Predictions of a model fitted to DFT for known or invented materials.

When a film of CaPtF<sub>6</sub>(01-12) [R-3] on ZnGeO<sub>3</sub>(0001) [R-3] is calculated with ML-r2SCAN+rVV10 (remark: this method failed a lab check), the work of separation (WoS) is 0.4 J/m². We ran ML-r2SCANh on In1 O6 Sc1 Tb2 in P-6m2, no. 187 (remark: 4f levels left out) and found that its estimated band gap is 3.9 eV.